Machine-learning estimates, not calculations

crystal	symmetry	system	functional	result
3C-SiC	F-43m	P on C's site next to a vacancy of C	estimated HSE	complex binding energy (P_{C}^{•} + V_{C}^{×} ⇌ (P_{C}-V_{C})^{•}, > 0 is attractive) 0.77 eV
monoclinic hafnia	-	C_{Hf}–Si_{O} pair	ML-predicted HSE	complex binding energy (C_{Hf}^{×} + Si_{O}^{••••••} ⇌ (C_{Hf}-Si_{O})^{••••••}, > 0 is attractive) 3.6 eV